# Output of a DFT surrogate for possibly hypothetical materials

Formula  Symmetry  Case  Method  Remark  Result
Tm2Te2Se  R-3m  -  ML-r2SCAN  4f levels left out  dE_g/dP -148 meV/GPa
protactinium chromium selenide PaCrSe4  C2/m  -  ML-HSE06  -  estimated electronic band gap Eg with SOC included 1.33 eV
calcium indium nitride Ca3InN3  Cmcm  (100) slab  ML-r2SCAN  -  estimated surface band gap 0.38 eV
Sr3Ti2O7  P32  -  ML-r2SCAN  -  highest polar LO phonon frequency 801 cm-1
BaAl2 intermetallic  Fd-3m  -  ML-r2SCAN  probably metallic, and in good metals electrons carry most of the heat  minimum lattice thermal conductivity 0.655 W/m·K
Nb12VSn3  I4/mmm  -  ML-r2SCAN  -  lightness in the CIE L*a*b* color space 80.4
CeRhPb intermetallic  P-62m  -  ML-r2SCAN  -  elastic tensor component C12 72 GPa
scandium nickel rhodium germanide ScNiRhGe2  I-4m2  -  ML-r2SCAN  -  B 143 GPa
In0.25Al0.0625Ga0.6875P/Al0.625Ga0.375As0.25P0.75 heterojunction on a (001) In0.25Al0.75P substrate  -  -  ML-HSE06 with spin–orbit coupling  -  estimated bandgap of the first layer 2.18 eV
Bi6SO12  R-3  (11-20) slab, from the bulk band edges  ML-r2SCAN  -  electron affinity χ 2.23 eV
C2/m SrBi2O4(100)/R-3m SrNiF6(10-10)  -  -  ML-r2SCAN+rVV10  -  interface dipole -2.45 eV
Sc14WFe intermetallic  Cmmm  -  ML-r2SCAN  -  DOS(EF) 0.96 per eV per atom
RbGa(SeO4)2  P-3  -  ML-r2SCAN  -  mh (∥ ab) 4.6 m_0
La2SeO4(CO3)  P-1  -  ML-r2SCAN  -  Debye-averaged speed of sound 2.88 km/s
platinum tantalum oxide PtTa2O6  P42/mnm  -  ML-r2SCAN+U  -  electron effective mass along the c axis 1.40 m_0
ZnAg3Ni  C2/m  -  ML-r2SCAN  -  bulk/shear modulus ratio 3.56